Machine-learning estimates, not calculations

{"formula": "CoAl(110) on MgF2(110) (rutile structure)", "xc": "ML-predicted r2SCAN+rVV10", "remark": "this method failed a lab check: a work of adhesion's change between two substrates", "ideal work of separation [J/m2]": 0.6}
{"formula": "rhombohedral bismuth(0001) deposited on α-B₆O(0001)", "xc": "ML-predicted r2SCAN+rVV10", "remark": "this method failed a lab check: work of separation", "ideal work of separation [J/m2]": 1.7}
{"formula": "inverse perovskite Ti₃AlN(110) deposited on tetragonal diplatinum silicide (101)", "xc": "ML-predicted r2SCAN+rVV10", "ideal work of separation [J/m2]": 4.2}
{"formula": "rhombohedral RbDyO₂(101̄4) deposited on thortveitite-type indium disilicate (110)", "xc": "ML-predicted r2SCAN+rVV10", "ideal work of separation [J/m2]": 1.2}
{"formula": "hexagonal molybdenum monocarbide (112̄0) deposited on tetragonal Ba₂TiSi₂O₈(100)", "xc": "ML-predicted r2SCAN+rVV10", "remark": "this method failed a lab check: work of separation", "ideal work of separation [J/m2]": 1.4}
{"formula": "cubic ScPd₃(110) deposited on orthorhombic antimony trisulfide (100)", "xc": "ML-predicted r2SCAN+rVV10", "remark": "this method failed a lab check: work of separation", "ideal work of separation [J/m2]": 1.6}
{"formula": "Pnma Cr3C2(001) on Fm-3m LiI(100)", "xc": "ML-predicted r2SCAN+rVV10", "remark": "this method failed a lab check: work of separation", "ideal work of separation [J/m2]": 0.7}
{"formula": "tin(100) coating on yttrium diboride (101̄1)", "xc": "ML-predicted r2SCAN+rVV10", "remark": "this method has passed no lab check, and failed one on pairs that react", "ideal work of separation [J/m2]": 1.9}
{"formula": "Ccce AuSn4(010) on P6/mmm YB2(10-11)", "xc": "ML-predicted r2SCAN+rVV10", "ideal work of separation [J/m2]": 1.9}
{"formula": "rutile-type iridium oxide (100) deposited on trigonal thulium oxysulfide (0001)", "xc": "ML-predicted r2SCAN+rVV10", "remark": "this method failed a lab check: work of separation", "ideal work of separation [J/m2]": 2.2}
{"formula": "R-3m B6P(10-11) on Fm-3m BaF2(110)", "xc": "ML-predicted r2SCAN+rVV10", "ideal work of separation [J/m2]": 0.5}
{"formula": "Pm-3m YPt3(100) on P6/mmm LaCu2(10-11)", "xc": "ML-predicted r2SCAN+rVV10", "ideal work of separation [J/m2]": 3.7}
{"formula": "trigonal Cs₂PtC₂(101̄0) deposited on hexagonal aluminum nitride (112̄0)", "xc": "ML-predicted r2SCAN+rVV10", "ideal work of separation [J/m2]": 0.6}
{"formula": "R-3c LaCuO3(11-20) on Pm-3m ZrRh3(110)", "xc": "ML-predicted r2SCAN+rVV10", "ideal work of separation [J/m2]": 4}
{"formula": "Pb(001) on MgAl2O4(001) (spinel structure)", "xc": "ML-predicted r2SCAN+rVV10", "remark": "this method failed a lab check: a work of adhesion's change between two substrates", "ideal work of separation [J/m2]": 0.4}
{"formula": "tetragonal tungsten monoboride (001) deposited on tetragonal Ta₂Ni(101)", "xc": "ML-predicted r2SCAN+rVV10", "ideal work of separation [J/m2]": 5.1}
{"formula": "C11b TaNi₂(110) deposited on NaCl-type sodium iodide (100)", "xc": "ML-predicted r2SCAN+rVV10", "remark": "this method failed a lab check: work of separation", "ideal work of separation [J/m2]": 0.6}
{"formula": "MAX-phase Ti₂GaN(0001) deposited on orthorhombic La₃TaO₇(110)", "xc": "ML-predicted r2SCAN+rVV10", "remark": "this method failed a lab check: work of separation", "ideal work of separation [J/m2]": 1.7}
{"formula": "cubic iridium(111) deposited on tetragonal Ca₃BN₃(110)", "xc": "ML-predicted r2SCAN+rVV10", "remark": "this method failed a lab check: work of separation", "ideal work of separation [J/m2]": 2}
{"formula": "P4/mmm TiAlN2(001) [rock salt (100)] on F-43m InSb(100)", "xc": "ML-predicted r2SCAN+rVV10", "remark": "this method failed a lab check: work of separation", "ideal work of separation [J/m2]": 1.2}
{"formula": "hexagonal tungsten carbide (101̄1) deposited on CsCl-type HoRh(110)", "xc": "ML-predicted r2SCAN+rVV10", "ideal work of separation [J/m2]": 3.6}
{"formula": "rhombohedral PdCoO₂(0001) deposited on cubic Li₂AgSb(110)", "xc": "ML-predicted r2SCAN+rVV10", "remark": "this method failed a lab check: work of separation", "ideal work of separation [J/m2]": 3.1}
{"formula": "monoclinic HZO(001) [ferroelectric hafnia (100)] deposited on rhombohedral Ge₄As₂Te₇(0001)", "xc": "ML-predicted r2SCAN+rVV10", "ideal work of separation [J/m2]": 0.4}
{"formula": "I-42d AgGaSe2(103) on R-3m LiRhO2(0001)", "xc": "ML-predicted r2SCAN+rVV10", "ideal work of separation [J/m2]": 0.5}